Crystal	Space group	Theory	Elastic tensor component C12 [GPa]
Hf2Ta8TiNb4Al15	P4/mmm, #123	ML-r²SCAN	125
Sr2AgAuSi2	P-6m2	ML-r²SCAN	58
GeSe3	Cm, #8	ML-r²SCAN+rVV10	9
Y2Ni3RhGa4	P-4m2, #115	ML-r²SCAN	95
AcNiO3	Pm-3m	ML-r²SCAN+U	114
La4NiAg3	Pm, #6	ML-r²SCAN	46
MgSeO4	I-4	ML-r²SCAN	3
ScAs3Se6	P21/m, #11	ML-r²SCAN+rVV10	23
Sc2GePd6Rh2	Pnma, #62	ML-r²SCAN	137
Pt2AgGa2	C2/m, #12	ML-r²SCAN	129
NdMn2Cu2Mo2HO9	Imma, #74	ML-r²SCAN+U	99
Sb10Te3	P21/m, #11	ML-r²SCAN+rVV10	23
Tm2ScAl2Ni6	I212121, #24	ML-r²SCAN	91
lithium orthotitanate	Cmcm, #63	ML-r²SCAN	56
Y3HfZr2N6	C2/m, #12	ML-r²SCAN	108
Ca4Au5Ga3	Cm	ML-r²SCAN	53
La12AlCdCo7Ni	P4/nmm	ML-r²SCAN	32
LaCo2SiP	I4mm, #107	ML-r²SCAN	55
CuAlF6	R-3, #148	ML-r²SCAN+U	4
FeCo2Pt2	Amm2, #38	ML-r²SCAN	170
K3NiF7	P4/mbm, #127	ML-r²SCAN+U	25
V2Pt9Ga	P4/mmm, #123	ML-r²SCAN	202
Sc3Ag2In4	C2/m	ML-r²SCAN	58
Y5Pd4Si6	Immm, #71	ML-r²SCAN	80
Sc2Co8HgMo2	C2/m, #12	ML-r²SCAN	116
Hf4NiN2	Cmcm, #63	ML-r²SCAN	142
NbCo6Ge6	P6/mmm, #191	ML-r²SCAN	110
LaCdO3	R-3c	ML-r²SCAN+U	112
Au2Li3	Cmcm, #63	ML-r²SCAN	44
Ca4Cu3Zr	Pmm2, #25	ML-r²SCAN	25
Sr6Si4Ge3Te15	P-6m2, #187	ML-r²SCAN	19
Ca4AuGa3	Pmm2	ML-r²SCAN	35